These calculated values have been blurred a little, so none is exact

approximate HSE gives the Si_Hf–Si_Hf center in ordered Hf₀.₅Zr₀.₅O₂ in #7 (alloy in an ordered configuration) (remark: some electrons of Si_Hf–Si_Hf(-2) may be the host's own) a binding energy of the complex for (Si_Hf-Si_Hf) (q = -2) formed from Si_Hf (q = -1) + Si_Hf (q = -1) (positive if bound) of 1 eV.

approximate HSE predicts that the Fe_Ga–S_O center in monoclinic Ga₂O₃ (remark: Fe_Ga–S_O(+5) may not be converged; the host may rearrange around Fe_Ga–S_O(+5); S_O(+4) may not be converged; the host may rearrange around S_O(+4)) has a binding energy of the complex for (Fe_Ga-S_O) (q = +5) formed from Fe_Ga (q = +1) + S_O (q = +4) (positive if bound) of 0.27 eV.